Crystal & Space group & Theory & Solar energy absorption of an opaque layer [%] \\
\hline
Pu₂Zn₄In₁₃Ga₂ & No. 138 & ML-r2SCAN meta-GGA & 23 \\
MgCr₆Te₈ & No. 225 & ML-r2SCAN+rVV10 & 64 \\
Ta₁₂VCdSn₂ & No. 115 & ML-r2SCAN meta-GGA & 40 \\
Ba₃Pd₂Au₃ & No. 63 & ML-r2SCAN meta-GGA & 54 \\
Zr₄Mn₁₈Ga₃Cu₂Pt₅ & No. 187 & ML-r2SCAN meta-GGA & 42 \\
Th₂C₂Bi & No. 15 & ML-r2SCAN meta-GGA & 57 \\
Sr₆Zn₃CuAg₄Sn₆ & No. 12 & ML-r2SCAN meta-GGA & 49 \\
Sr₂Zr₄In₃Al & No. 115 & ML-r2SCAN meta-GGA & 46 \\